formula  symmetry  system  theory  remark  result
Ra3In2O6  I4/mmm  Ta on O's site, in the growth that favours it most  ML-r2SCAN with HSE06 band edges  further charges may be stable  ΔHf (EF = E_VBM + Eg/2) 3.3 eV
Cu1 Nb3 O8  P21/c  N_{O} defect, growth conditions most conducive to defect formation  ML-r2SCAN with HSE06 band edges  further charges may be stable  ΔHf (EF = E_VBM + Eg/2) 2.9 eV
Cr1 Mo1 O6  Amm2  Cr_{i} defect, growth conditions most conducive to defect formation  ML-r2SCAN with HSE06 band edges  further charges may be stable  ΔHf (EF = E_VBM + Eg/2) 0.2 eV
Cu4SnP10  R3m  Se on P's site, in the growth that favours it most  ML-r2SCAN with HSE06 band edges  further charges may be stable  ΔHf (EF = E_VBM + Eg/2) 0.7 eV
Mg1 Te3 Zn2  Cc  Mg_{Zn} defect, growth conditions most conducive to defect formation  ML-r2SCAN with HSE06 band edges  further charges may be stable  ΔHf (EF = E_VBM + Eg/2) 0.0 eV
Mg3ZnO4  Pm-3m  Al on Zn's site, in the growth that favours it most  ML-r2SCAN with HSE06 band edges  further charges may be stable  ΔHf (EF = E_VBM + Eg/2) -0.2 eV
weberite-type Y3TaO7  C2221  Co_{Y} defect  an ML model of the study of a defect (r2SCAN, against HSE06's band edges)  further charges may be stable  defect formation energy for a midgap Fermi level, minimized over the allowed atomic chemical potentials 1.2 eV
Cd1 Hg2 S4 Zn1  I-42m  H_{i} defect, growth conditions most conducive to defect formation  ML-r2SCAN with HSE06 band edges  further charges may be stable  ΔHf (EF = E_VBM + Eg/2) 0.7 eV
magnesium metaphosphate  C2/c  Mn_{O} defect, growth conditions most conducive to defect formation  ML-r2SCAN with HSE06 band edges  further charges may be stable  ΔHf (EF = E_VBM + Eg/2) 2.8 eV
silicon carbide  P63mc  B_{C} defect, growth conditions most conducive to defect formation  ML-r2SCAN with HSE06 band edges  further charges may be stable  ΔHf (EF = E_VBM + Eg/2) 1.4 eV
Ag1 Rb2 S6 U2  C2/m  S_{i} defect, growth conditions most conducive to defect formation  ML-r2SCAN+rVV10 with HSE06 band edges  further charges may be stable  ΔHf (EF = E_VBM + Eg/2) 0.8 eV
lithium thioindate  I41/amd  Mn_{Li} defect, growth conditions most conducive to defect formation  ML-r2SCAN+rVV10 with HSE06 band edges  further charges may be stable  ΔHf (EF = E_VBM + Eg/2) -0.8 eV
PZT 50/50  R3m  Ta_{Ti} defect, growth conditions most conducive to defect formation  ML-r2SCAN with HSE06 band edges  further charges may be stable  ΔHf (EF = E_VBM + Eg/2) -0.3 eV
S1 Sb2 Te2  R-3m  Sb_{i} defect, growth conditions most conducive to defect formation  ML-r2SCAN+rVV10 with HSE06 band edges  further charges may be stable  ΔHf (EF = E_VBM + Eg/2) 1.6 eV
Ca6 O12 Sn1 Ti2  Pnma  Cl_{O} defect, growth conditions most conducive to defect formation  ML-r2SCAN with HSE06 band edges  further charges may be stable  ΔHf (EF = E_VBM + Eg/2) 1.0 eV
As1 Cu1 Ga2 Se2  I-4m2  Mg_{Cu} defect, growth conditions most conducive to defect formation  ML-r2SCAN with HSE06 band edges  further charges may be stable  ΔHf (EF = E_VBM + Eg/2) 0.3 eV
HgCdSeS  R3m  V on Cd's site, in the growth that favours it most  ML-r2SCAN+rVV10 with HSE06 band edges  further charges may be stable  ΔHf (EF = E_VBM + Eg/2) 0.9 eV
As2 Ca1 Se4  C2/c  Vac_{Se} defect, growth conditions most conducive to defect formation  ML-r2SCAN+rVV10 with HSE06 band edges  further charges may be stable  ΔHf (EF = E_VBM + Eg/2) 1.4 eV
Ag1 Ga1 Te3 Zn1  Cm  Nb_{Te} defect, growth conditions most conducive to defect formation  ML-r2SCAN+rVV10 with HSE06 band edges  further charges may be stable  ΔHf (EF = E_VBM + Eg/2) 3.5 eV
Ca1 O3 Sr2  Pnma  Sr_{Ca} defect, growth conditions most conducive to defect formation  ML-r2SCAN with HSE06 band edges  further charges may be stable  ΔHf (EF = E_VBM + Eg/2) 0.1 eV
Ba3 O4  I4/mmm  Vac_{Ba} defect, growth conditions most conducive to defect formation  ML-r2SCAN with HSE06 band edges  further charges may be stable  ΔHf (EF = E_VBM + Eg/2) 0.0 eV
Ac2 La1 Np1 O8  P2/m  Vac_{La} defect, growth conditions most conducive to defect formation  ML-r2SCAN+rVV10 with HSE06 band edges  further charges may be stable  ΔHf (EF = E_VBM + Eg/2) 4.4 eV
Ba4 Cd3 P8 Sr4 Zn1  Cmc21  Vac_{P} defect, growth conditions most conducive to defect formation  ML-r2SCAN with HSE06 band edges  further charges may be stable  ΔHf (EF = E_VBM + Eg/2) 0.9 eV
Al1 Bi1 Cd2 O6  R3  Al_{Cd} defect, growth conditions most conducive to defect formation  ML-r2SCAN+rVV10 with HSE06 band edges  further charges may be stable  ΔHf (EF = E_VBM + Eg/2) 0.1 eV